Estimates, from a fitted model

# ML-estimated fundamental gap [eV]; ML-estimated Debye temperature θ_D [kelvin]; ML-estimated enthalpy of formation [eV/atom]; ML-estimated total thermal conductivity [W/m·K]; ML-estimated volume per atom [Å³ per atom]
Nb4Cu3N7, 1.2 432 -0.66 10.3 12.03
RuSbSeSn8Te10, 0.32 181 -0.29 0.62 29.8
Mg0.96Ni0.04Bi2O6, 1.8 401 -1.38 10.0 12.58
Cd4As0.08P1.92Cl3, 2.2 195 -0.78 1.02 24.2
ZnIn2Se3.57Te0.43, 1.8 203 -0.69 2.02 27.5
Na0.98H0.02NbSe2O7, 3.8 337 -1.71 1.59 14.19
Ge0.6TeIn0.4, 0.63 188 -0.25 0.83 29.1
Rb2SnBr0.39Cl5.61, 4.0 153 -1.74 0.74 29.2
Li4Cu9(PO3)4, 3.1 358 -1.59 1.22 11.46
RbCr5S0.04Se7.96, 0.75 252 -0.82 1.56 21.3
AgSe, 0.8 152 -0.10 2.35 22.7
Be0.95Mg0.05Se, 4.0 432 -0.95 31.2 17.48
Ga3Cl8, 5.6 147 -1.36 1.63 29.3
Ba0.7Pb0.3BiO2I (I4/mmm), 2.6 171 -1.71 0.74 24.2
Ba2SmIn0.92Ga0.08Se5, 2.2 206 -1.83 0.68 29.7
ZrSiSe4 (C2/m, monoclinic), 1.5 215 -1.03 1.88 25.0
Rb0.8Cs0.2Pb2Br5, 3.5 117 -1.24 0.321 32.6
In0.98Al0.02N, 1.0 391 -0.11 52 15.26
BaLi2SiS4, 4.2 315 -1.64 1.95 21.6
Sr2TiBr2O3, 3.3 258 -3.04 1.86 19.62
InP0.9Sb0.1, 1.1 286 -0.32 14.0 26.2
CaZr(BO3)2, 6.0 589 -3.24 7.9 11.18
InCuSe0.35S1.65, 1.3 258 -0.58 3.07 21.7
Li2.8P0.2Se0.5, 2.8 425 -0.80 10.9 16.49
P3AuI6Br3N3, 1.6 115 -0.14 0.95 32.1
Cd3S2Cl2, 2.9 196 -0.99 1.10 23.8
Ba4MgC3.8Si0.2N8F2, 4.6 308 -1.40 2.20 15.13
ordered AgAlSe0.5Te1.5, 2.2 189 -0.50 0.73 28.0
Cs3Bi1.83Sb0.17Br9, 2.6 122 -1.36 0.230 38.5
K2Eu2Ge5Bi2Te14, 0.71 148 -0.59 0.483 33.5
SrCa0.94Cd0.06Se2, 3.7 277 -2.26 3.58 27.9
Al0.47In0.53N, 2.7 544 -0.79 25.5 12.76